These calculated values have been blurred a little, so none is exact

approximate HSE06 gives a vacancy of Al next to a vacancy of O in rhombohedral LaAlO3 in R-3c a binding energy (positive if they attract) (v_Al(-3) + v_O(0) → v_Al–v_O(-3)) of 0.27 eV. approximate HSE06 gives the Ga_Si-Cu_i complex in α-quartz SiO2 a neutral-state association energy of 7.25 eV. approximate HSE06 gives a Zr atom occupying a Hf site beside Sc in place of one Hf atom in HfO2 in Pca21 an energy released by the reaction Sc_Hf(-1) + Zr_Hf(0) → Sc_Hf–Zr_Hf(-1) of -0.38 eV. approximate HSE06 predicts that the H_i defect and the Te monovacancy on neighbouring sites in zinc-blende ZnTe (remark: the host may rearrange around v_Te–H_i(-1); v_Te–H_i can rearrange into a lower defect; v_Te can rearrange into a lower defect) has a charge-conserving binding energy for v_Te(0) + H_i(-1) → v_Te–H_i(-1) of 1.62 eV. approximate HSE06 gives Cl substituting for C next to N substituting for C in 4H-SiC a binding energy when E_F lies at the conduction band's bottom of 0.72 eV. approximate HSE06 predicts that N on O's site next to Si on Ge's site in quartz-type GeO2 (remark: the host may rearrange around N_O–Si_Ge(+2); the host may rearrange around N_O(+2)) has a binding energy (attraction positive) for N_O(+2) + Si_Ge(0) → N_O–Si_Ge(+2) of 0 eV. approximate HSE06 predicts that a W atom occupying a Hf site beside Al on the Hf site in HfZrO4 in Pc (an ordered alloy) has a fixed-charge binding energy for Al_Hf(-1) + W_Hf(0) → Al_Hf–W_Hf(-1) of 0.32 eV. approximate HSE06 predicts that a vacant Ge site and a vacancy on the Ge sublattice side by side in germanium has a binding energy (positive if they attract) (v_Ge(-2) + v_Ge(-2) → v_Ge–v_Ge(-4)) of 0.99 eV. approximate HSE06 gives a vacancy of As next to interstitial H in zinc-blende AlAs a fixed-charge binding energy (q = 0) of 1.9 eV. approximate HSE06 predicts that the nearest-neighbour pair of Sc occupying one Ga site and the Be interstitial in wurtzite GaN has a E_B (neutral) of 0.46 eV. approximate HSE06 predicts that the first-neighbour pair formed by B at a site normally held by Si and interstitial F in diamond cubic Si in Fd-3m has a binding energy when E_F lies at the conduction band's bottom of 0.24 eV. approximate HSE06 gives C on O's site next to C on O's site in monoclinic ZrO2 in P21/c (remark: a level of C_O–C_O may be missing) a stabilization energy of the pair in C_O(-2) + C_O(+3) → C_O–C_O(+1) of 5.06 eV. approximate HSE06 predicts that substitutional S on the O site in the first coordination shell of Li substituting for Zn in wurtzite ZnO (remark: Li_Zn probably holds its hole too weakly here; the host may rearrange around S_O(+2)) has an energy released by the reaction Li_Zn(-1) + S_O(+2) → Li_Zn–S_O(+1) of 1.83 eV. approximate HSE06 predicts that a nearest-neighbor pair of a vacancy on the Al site and a La atom occupying an Al site in α-Al2O3 (remark: La_Al–v_Al(-3) may not be converged; La_Al–v_Al can rearrange into a lower defect; v_Al can rearrange into a lower defect) has a binding energy (positive if they attract) (Fermi level at the conduction band's bottom) of 0.47 eV. approximate HSE06 predicts that the Se-on-As substitution and a single As atom replacing Ga side by side in zinc-blende GaAs in F-43m has a binding energy of the +1 complex of 0.24 eV.